Machine-learning estimates, not calculations

nickel(001)/TaN-terminated tantalum nitride (11−21) (ε-TaN type) by ML-estimated r²SCAN+rVV10 (remark: this method has passed no lab check, and failed one on pairs that react) → interfacial work of separation 3.47 J/m2
Im-3m W(110) on Pm-3m VRh3(111) by ML-estimated r²SCAN+rVV10 → interfacial work of separation 5.58 J/m2
I4/mcm CuAl2(101) on Pmn21 AgCu2PS4(010) by ML-estimated r²SCAN+rVV10 (remark: this method failed a lab check: work of separation) → interfacial work of separation 1.03 J/m2
YGe3(001) [Cmcm]/barium zincate (0001) [P3121] stack by ML-estimated r²SCAN+rVV10 (remark: this method failed a lab check: work of separation) → interfacial work of separation 1.14 J/m2
TmIn3(110) [Pm-3m]/Zr2N2S(0001) [P63/mmc] stack by ML-estimated r²SCAN+rVV10 (remark: this method failed a lab check: work of separation) → interfacial work of separation 1.41 J/m2
Pm-3m PaIr3(111) on Fm-3m CsF(100) by ML-estimated r²SCAN+rVV10 (remark: this method failed a lab check: work of separation) → interfacial work of separation 1.02 J/m2
platinum(110) [Fm-3m]/Cu3VS4(110) [P-43m] stack by ML-estimated r²SCAN+rVV10 (remark: this method failed a lab check: work of separation) → interfacial work of separation 2.03 J/m2
hafnium diboride (0001) [P6/mmm]/ZrMo2(111) [Fd-3m] stack by ML-estimated r²SCAN+rVV10 → interfacial work of separation 7.48 J/m2
Zr3O(0001) [R-3c]/SmRh(111) [Pm-3m] stack by ML-estimated r²SCAN+rVV10 → interfacial work of separation 3.62 J/m2
PtCoO2(0001) [R-3m]/tin tungstate (010) [Pnna] stack by ML-estimated r²SCAN+rVV10 (remark: this method failed a lab check: work of separation) → interfacial work of separation 1.85 J/m2
Ca2PI(0001) [R-3m]/PdP2O6(210) [Pmna] stack by ML-estimated r²SCAN+rVV10 → interfacial work of separation 1.54 J/m2
Pm-3m LaPd3(100) on P21/m TiS3(001) by ML-estimated r²SCAN+rVV10 (remark: this method failed a lab check: work of separation) → interfacial work of separation 1.78 J/m2